crystal; method; remark; VBO (first layer − the second layer) [eV]
aluminum arsenide/In0.1875Al0.8125P heterojunction grown on Si0.75Ge0.25(001); ML-HSE06 with spin–orbit coupling; this method failed a lab check; 0.48
Hg0.6875Cd0.3125Te/Zn0.3125Mg0.6875Te on CdTe(001); ML-HSE06 with spin–orbit coupling; this method failed a lab check; 0.71
Mg0.3125Zn0.6875O/Mg0.0625Cd0.1875Zn0.75O heterojunction grown on ZnO(0001); ML-HSE06 with spin–orbit coupling; this method failed a lab check; -0.27
Ge0.90625Sn0.09375/Si0.5Ge0.40625Sn0.09375 on Si0.75Ge0.25(001); ML-HSE06 with spin–orbit coupling; this method failed a lab check; 0.51
In0.75Al0.25P/In0.125Ga0.875Sb heterojunction grown on Ge(110); ML-HSE06 with spin–orbit coupling; this method failed a lab check; -1.66
Si0.0625Ge0.9375/Si0.21875Ge0.78125 on GaAs(001); ML-HSE06 with spin–orbit coupling; this method failed a lab check; 0.12
indium arsenide/In0.5625Al0.4375P heterojunction grown on In0.375Ga0.625As(001); ML-HSE06 with spin–orbit coupling; this method failed a lab check; 0.79
In0.1875Ga0.8125As0.75Sb0.25/AlAs0.4375P0.3125Sb0.25 heterojunction grown on GaAs(110); ML-HSE06 with spin–orbit coupling; this method failed a lab check; 0.67
Cd0.5625Mg0.4375S0.5Se0.5/In0.625Al0.375As0.6875Sb0.3125 heterojunction grown on In0.125Al0.875Sb(001); ML-HSE06 with spin–orbit coupling; this method failed a lab check; -1.42
Si0.84375Ge0.125Sn0.03125/Si0.625Ge0.375 on Si0.5Ge0.5(110); ML-HSE06 with spin–orbit coupling; this method failed a lab check; -0.09
Zn0.125Cd0.875Se0.625Te0.375/magnesium telluride heterojunction grown on InAs(001); ML-HSE06 with spin–orbit coupling; this method failed a lab check; 0.24
gallium antimonide/Al0.125In0.875P0.5625Sb0.4375 heterojunction grown on GaAs0.375Sb0.625(001); ML-HSE06 with spin–orbit coupling; this method failed a lab check; 0.47
In0.3125Ga0.6875As/In0.625Al0.375As heterojunction grown on InP(001); ML-HSE06 with spin–orbit coupling; this method failed a lab check; 0.24
Ge0.875Sn0.125/Si0.40625Ge0.53125Sn0.0625 heterojunction grown on Ge(001); ML-HSE06 with spin–orbit coupling; this method failed a lab check; 0.47
germanium/AlAs0.4375Sb0.5625 heterojunction grown on Ge(110); ML-HSE06 with spin–orbit coupling; this method failed a lab check; 0.37
In0.625Al0.375P/Al0.25Ga0.75As on Al0.375Ga0.625P(001); ML-HSE06 with spin–orbit coupling; this method failed a lab check; -0.50
Al0.3125Ga0.6875As0.5625P0.4375/ZnSe on GaAs(001); ML-HSE06 with spin–orbit coupling; this method failed a lab check; 0.64
In0.5Al0.5As0.75Sb0.25/Al0.9375Ga0.0625As0.375Sb0.625 heterojunction grown on InAs(110); ML-HSE06 with spin–orbit coupling; this method failed a lab check; -0.07
In0.3125Al0.6875P/gallium arsenide heterojunction grown on Al0.3125Ga0.6875P(001); ML-HSE06 with spin–orbit coupling; this method failed a lab check; -0.94
In0.125Ga0.875As0.625Sb0.375/In0.1875Al0.5Ga0.3125P heterojunction grown on In0.49Ga0.51As(110); ML-HSE06 with spin–orbit coupling; this method failed a lab check; 0.84
In0.8125Al0.1875As0.75Sb0.25/Al0.75Ga0.25Sb heterojunction grown on InP0.5625Sb0.4375(001); ML-HSE06 with spin–orbit coupling; this method failed a lab check; -0.12
MgS0.625Te0.375/Al0.3125Ga0.6875As heterojunction grown on GaAs0.8125Sb0.1875(001); ML-HSE06 with spin–orbit coupling; this method failed a lab check; -0.76
In0.625Ga0.375As/Hg0.4375Cd0.1875Mg0.375Se heterojunction grown on InP(110); ML-HSE06 with spin–orbit coupling; this method failed a lab check; 0.70
Si0.6875Ge0.3125/AlP0.8125Sb0.1875 heterojunction grown on Si0.25Ge0.75(001); ML-HSE06 with spin–orbit coupling; this method failed a lab check; 0.51